* Sr in Ni at 900 K: ML-r2SCAN meta-GGA grain boundary segregation free energy -2.15 eV
* P in Al at 850 K: ML-r2SCAN meta-GGA grain boundary segregation free energy -0.56 eV
* Tc solute in Ir at 850 K: ML-r2SCAN meta-GGA grain boundary segregation free energy -0.06 eV
* Ir solute in Pt at 700 K: ML-r2SCAN meta-GGA grain boundary segregation free energy 0.05 eV
* Ga solute in Cu at 400 K: ML-r2SCAN meta-GGA grain boundary segregation free energy -0.23 eV
* F solute in Ti at 550 K: ML-r2SCAN meta-GGA grain boundary segregation free energy -0.18 eV
* Ir solute in Au at 750 K: ML-r2SCAN meta-GGA grain boundary segregation free energy -0.06 eV
* Pb solute in Au at 600 K: ML-r2SCAN meta-GGA grain boundary segregation free energy -0.47 eV
* Ca solute in Cu at 450 K: ML-r2SCAN meta-GGA grain boundary segregation free energy -1.41 eV
* Pb solute in Ag at 600 K: ML-r2SCAN meta-GGA grain boundary segregation free energy -0.30 eV
* O in Pd at 750 K: ML-r2SCAN meta-GGA grain boundary segregation free energy -0.52 eV
* Sn in Al at 900 K: ML-r2SCAN meta-GGA grain boundary segregation free energy -0.64 eV
* Hf solute in Cu at 650 K: ML-r2SCAN meta-GGA grain boundary segregation free energy -0.84 eV
* Sn in Au at 550 K: ML-r2SCAN meta-GGA grain boundary segregation free energy -0.34 eV
* Pd solute in Al at 400 K: ML-r2SCAN meta-GGA grain boundary segregation free energy -0.40 eV
* Co solute in Rh at 550 K: ML-r2SCAN meta-GGA grain boundary segregation free energy -0.18 eV